Machine-learning estimates, not calculations

ML-hybrid DFT (HSE06) run on beta-gallium sesquioxide, complex formed by yttrium on the gallium site and bromine on the oxygen site (Y_Ga–Br_O) finished: binding energy (positive if they attract) (between neutral defects) = -0.15 eV
ML-predicted hybrid DFT (HSE06) run on m-hafnium(IV) oxide, complex formed by tungsten on the hafnium site and arsenic on the hafnium site (W_Hf–As_Hf) finished: binding energy (positive if they attract) (As_Hf(+1) + W_Hf(+2) → As_Hf–W_Hf(+3)) = 0.1 eV
estimated hybrid DFT (HSE06) run on wurtzite aluminium nitride, complex formed by oxygen on the nitrogen site and molybdenum on the aluminum site (O_N–Mo_Al) finished: binding energy (positive if they attract) (Mo_Al(-1) + O_N(0) → Mo_Al–O_N(-1)) = 1.94 eV
ML-predicted hybrid DFT (HSE06) run on cubic boron monoarsenide [F-43m, #216], complex formed by the chlorine interstitial and nitrogen on the arsenic site (Cl_i–N_As) finished: binding energy (positive if they attract) (between neutral defects) = 1.56 eV
ML-estimated hybrid DFT (HSE06) run on diamond cubic elemental silicon, complex formed by magnesium on a lattice site and silver on a lattice site (Mg_Si–Ag_Si) finished: binding energy (positive if they attract) (Ag_Si(+1) + Mg_Si(0) → Ag_Si–Mg_Si(+1)) = 2.08 eV
ML-predicted hybrid DFT (HSE06) run on rutile SnO2 [P42/mnm], Ga on Sn's site next to interstitial Na finished: binding energy (positive if they attract) (Fermi level at the valence band's top) = -0.01 eV
estimated hybrid DFT (HSE06) run on rutile (titanium(IV) oxide), complex formed by the nickel interstitial and gallium on the titanium site (Ni_i–Ga_Ti) finished: binding energy (positive if they attract) (Ga_Ti(-1) + Ni_i(+1) → Ga_Ti–Ni_i(0)) = 0.3 eV
ML-predicted hybrid DFT (HSE06) run on cubic yttrium sesquioxide [Ia-3, #206], complex formed by tantalum on the yttrium site and selenium on the oxygen site (Ta_Y–Se_O) finished: binding energy (positive if they attract) (Fermi level at the conduction band's bottom) = 1.01 eV